Approximate values: calculated results with some random noise added.

In the case of Pb substituting for Ge or Si at the Ge/Si(110) heterointerface (0.8·10¹⁴ at./cm²), the band alignment shift δ(E_Ge − E_Si) from approximate r2SCAN is 0.0 eV.
Using approximate r2SCAN+rVV10 with HSE06 band edges, we find that the ΦBp for the Pd₃Sn(110)/monoclinic Ga₂O₃(100) interface (remark: this method failed a lab check: a barrier's change between two metals on one substrate) is about 3.77 eV.
The approximate r2SCAN functional places the migration barrier in all three dimensions for F migration by the vacancy mechanism in Y2O3 (Ia-3, bixbyite, on O's site, paired with a vacancy of O, charge +3) (remark: The guest and the vacancy have formal charges of one sign, so they may repel, and be kept together only by the definition) at about 1.1 eV.
Using approximate HSE06, we find that the E_bind (Fermi level at the conduction band minimum, positive means attraction) for the silicon-vacancy pair (Si_B–Vac_N) in h-BN is 3.79 eV.
In the case of the tellurium-zinc pair (Te_Si–Zn_Si) in diamond cubic Si, the (+1/0) defect level above the top of the valence band from approximate HSE06 is -0.51 eV.
For the (+1/0) defect level above the top of the valence band of the titanium-zirconium pair (Ti_Hf–Zr_Hf) in ferroelectric orthorhombic HfO₂, approximate r2SCAN yields about -0.1 eV.
Within approximate r2SCAN, the E_seg (from bulk Si) for Mg_Ge or Mg_Si at the Si₀.₅Ge₀.₅/Si(111) interface (0.65·10¹⁴ at./cm²) (remark: the alloy is an ordered stand-in) comes to -0.48 eV.
For the metastable (+2/+1) defect level above the top of the valence band of the fluorine-hydrogen pair (F_O–Hᵢ) in sapphire (Al₂O₃), approximate r2SCAN yields about 4.9 eV.
For the E_bind (neutral pair from neutral constituents, positive means attraction) of the aluminum-vacancy pair (Al_Ga–Vac_Zn) in monoclinic InGaZnO₄ (indium gallium zinc oxide) (P2/m, ordered alloy structure) (remark: the host may rearrange around Al_Ga–v_Zn(0); Al_Ga–v_Zn can rearrange into a lower defect; the host may rearrange around v_Zn(0)), approximate HSE06 yields -0.48 eV.
